# Predictions of a model fitted to DFT for real and hypothetical materials

Calculations on orthorhombic Al11FrO17 in Ama2, No. 40 with ML-r²SCAN yield an energy separation to the next conduction band of 0.97 eV.
With ML-HSE06, we obtain for tetragonal ZnAg2SiSe4 in I-42m, No. 121 a predicted direct band gap of 1.50 eV.
Calculations on Fm-3m K2O(111) on P63mc CdS(11-20) with ML-r²SCAN+rVV10 yield an interface dipole potential of -2.28 eV.
Calculations on orthorhombic BiNbSc4O in Cmcm, No. 63 with ML-r²SCAN yield a net magnetic moment μ of 0.001 μB per atom.
Calculations on monoclinic ScAs3Se6 in C2/m, No. 12 with ML-r²SCAN+rVV10 yield an elastic constant C12 of 22 GPa.
Calculations on Os (0001) on a V2C (111) substrate with ML-r²SCAN+rVV10 (remark: this method failed a lab check) yield a work of adhesion (limited to the metal's work of cohesion) of 4.45 J m⁻².
Calculations on rhombohedral Y8N3VS4 in R-3m, No. 166 with ML-r²SCAN yield an interband part of Im ε(ω) at a photon energy of 1.5 eV of 10.6.
Calculations on monoclinic Ag2Pd8Pt in C2/m, No. 12 with ML-r²SCAN yield a ρλ along the worst axis of 13.0 ×10⁻¹⁶ Ω m².